Task: estimate the ML-r2SCAN+rVV10 result for RbNa2LaCl6 (space group R3).
Answer: hole mass 14.4 m_e

Task: estimate the ML-r2SCAN+rVV10 result for 1L-ZrS$_{2}$ contacted by Pd(111).
Answer: unrelaxed work of separation 1.60 J/m²